Crystal, Space group, Theory, Plasma frequency [eV]
Sc5Mo, "Amm2, no. 38", ML-DFT (r2SCAN), 2.00
LaBa5Mg4, P4/mmm, ML-DFT (r2SCAN), 2.55
Mg2Co2P, "P4/mbm, no. 127", ML-DFT (r2SCAN), 2.49
Hf2Ir, "I4/mmm, no. 139", ML-DFT (r2SCAN), 4.56
Ba2La10In11, I-43m, ML-DFT (r2SCAN), 1.67
La5Zn4, "C2/m, no. 12", ML-DFT (r2SCAN), 2.36
GdZrCu4Si4, P4/mmm, ML-DFT (r2SCAN), 3.89
NbCr2Pt6, "C2/m, no. 12", ML-DFT (r2SCAN), 2.41